# Machine-learning estimates for possibly hypothetical materials

## Y4N2Te3 (Pnnm, no. 58), yttrium self-interstitial (Y_i)
ML-r²SCAN with HSE06 band edges results
remark: further charges may be stable
(0/1+) charge transition level above the VBM: 1.51 eV

## antifluorite K2Te, bromine atom occupying a tellurium lattice site (Br_Te)
ML-DD-RSH-CAM results
remark: further charges may be stable
(0/1+) charge transition level above the VBM: 3.80 eV

## ZrRu2O7 (P21/c, no. 14), chlorine atom occupying an oxygen lattice site (Cl_O)
ML-HSE06 results
remark: further charges may be stable
(0/1+) charge transition level above the VBM: 1.35 eV

## BaAl(YO3)F2 (P-62c), Al vacancy
ML-r²SCAN with HSE06 band edges results
remark: further charges may be stable
(0/1+) charge transition level above the VBM: 1.31 eV

## N(SeO3)F (P21/m, no. 11), fluorine antisite on the oxygen site (F_O)
ML-DD-RSH-CAM results
remark: further charges may be stable
(0/1+) charge transition level above the VBM: 3.03 eV

## ZnAl2S4 (Cmc21, no. 36), sulfur self-interstitial (S_i)
ML-HSE06 results
remark: further charges may be stable
(0/1+) charge transition level above the VBM: 0.90 eV

## CaYF5 (C2/c, no. 15), oxygen atom occupying a fluorine lattice site (O_F)
ML-r²SCAN with HSE06 band edges results
remark: further charges may be stable
(0/1+) charge transition level above the VBM: 1.78 eV

## ZrO2 (P21/c, no. 14), gallium atom occupying a zirconium lattice site (Ga_Zr)
ML-r²SCAN with HSE06 band edges results
remark: further charges may be stable
(0/1+) charge transition level above the VBM: 0.70 eV

## CdP2 (Pna21), Se on P's site
ML-r²SCAN with HSE06 band edges results
remark: further charges may be stable
(0/1+) charge transition level above the VBM: 1.48 eV

## FrSbH2Cl8 (P-1, no. 2), chlorine vacancy defect (v_Cl)
ML-DD-RSH-CAM results
remark: further charges may be stable
(0/1+) charge transition level above the VBM: 3.64 eV

## Bi2Se3 (C2/m), F on Se's site
ML-DD-RSH-CAM results
remark: further charges may be stable
(0/1+) charge transition level above the VBM: 0.80 eV

## ScSbO4 (P2/c, no. 13), scandium self-interstitial (Sc_i)
ML-HSE06 results
remark: further charges may be stable
(0/1+) charge transition level above the VBM: 4.51 eV

## Cu2Ga2Se3S (C2, no. 5), cobalt atom occupying a copper lattice site (Co_Cu)
ML-HSE06 results
remark: further charges may be stable
(0/1+) charge transition level above the VBM: 0.98 eV

## Y3ONS2 (C2/m, no. 12), carbon atom occupying a nitrogen lattice site (C_N)
ML-r²SCAN with HSE06 band edges results
remark: further charges may be stable
(0/1+) charge transition level above the VBM: 1.13 eV

## TiO2 (P42/mnm, no. 136), hydrogen interstitial (H_i)
ML-HSE06 results
remark: further charges may be stable
(0/1+) charge transition level above the VBM: 3.25 eV

## Cu2ZnIn2S5 (Cm), S on Cu's site
ML-HSE06 results
remark: further charges may be stable
(0/1+) charge transition level above the VBM: 0.38 eV